Every entry in this file is a machine-learned estimate of what the listed functional would return, not a calculated or measured result. Some random noise has been added.

Density functional theory with surrogate r2SCAN puts the segregation energy per atom (most stable interface position minus a position inside the semiconductor) for amorphous Al2Hf2O7 on Si(001) with the Mo_i defect at the interface (remark: an idealized interface; a learned potential made the glass) at about 0.0 eV.
Here the binding energy (neutral pair relative to its separate neutral parts, positive if bound) for the nearest-neighbour pair of a single vanadium atom replacing Y and an interstitial Mn atom in Y2O3 is given by surrogate HSE06 as 3.2 eV.
In surrogate r2SCAN, the interfacial segregation energy (energy at the preferred interface site, taking the semiconductor interior as zero) associated with interstitial B at an interface site in the TaSn2/Si(001) stack (remark: an idealized interface) is -3.23 eV.
The dopant segregation energy (positive if the dopant prefers the semiconductor interior to every interface site) for one Ga atom in place of a host Si atom in the interfacial region of Y2In/SiGe(001) (remark: an idealized interface), according to surrogate r2SCAN, is -0.63 eV.
Applied to TiN(001) on TaN(10-10) (tungsten carbide structure) with Cl impurities at 1.2e15 cm⁻² between them (remark: this method has passed no lab check, and failed one on pairs that react), surrogate r2SCAN+rVV10 gives the relaxed separation work as 2.2 J/m2.
Surrogate HSE06 neutral-pair binding energy (positive when the pair is more stable than its separate neutral parts) for a defect pair in Si with an interstitial S atom next to a single Nb atom replacing Si: about 3.0 eV.
According to surrogate r2SCAN, the interfacial work of separation (both surfaces relaxed, impurity retained by the one that binds it more strongly) for Fe(110) on ZrO2(001) (baddeleyite structure) with Ti at 1.00 monolayer coverage where the two meet (remark: not checked against measurements) equals 1.7 J/m2.
Q: What is the surrogate HSE06 neutral-pair binding energy (positive when the pair is more stable than its separate neutral parts) for the first-neighbour pair formed by one Bi atom in place of a host In atom and Mn at an interstitial site in InGaAs2 (P-4m2)? A: about 0.5 eV.
